Surrogate-model predictions for materials that may not exist

La9Er2Ga6Cu3Pt14 in I4/mmm / ML-r2SCAN / largest intraband plasma frequency: 3.32 eV
tetragonal ordered SnTe0.75S0.25 in I4/mmm, no. 139 / ML-r2SCAN / largest intraband plasma frequency: 1.03 eV
Ta4ZnSbN2 in P-6m2 / ML-r2SCAN / largest intraband plasma frequency: 4.49 eV
tetragonal FeCo2 in P4/mmm, no. 123 / ML-r2SCAN / largest intraband plasma frequency: 7.19 eV
tetragonal Hf2FePt in I-4m2, no. 119 / ML-r2SCAN / largest intraband plasma frequency: 4.20 eV
orthorhombic ordered Ba0.5Sr0.5Co2B4 in Immm, no. 71 / ML-r2SCAN / largest intraband plasma frequency: 2.92 eV
Y2Pd4Sb3 in Cmce / ML-r2SCAN / largest intraband plasma frequency: 3.40 eV
Zr2Sc2Zn20Cu3Ag4 in Fmmm / ML-r2SCAN / largest intraband plasma frequency: 4.47 eV
Rh2Au3Zn4 in P-3m1 / ML-r2SCAN / largest intraband plasma frequency: 5.98 eV
Mg2PdZnGa4 in Amm2 / ML-r2SCAN / largest intraband plasma frequency: 6.52 eV
Zr3Ru2In in P4/mmm / ML-r2SCAN / largest intraband plasma frequency: 3.26 eV
monoclinic MnCu4Au in C2/m, no. 12 / ML-r2SCAN / largest intraband plasma frequency: 6.13 eV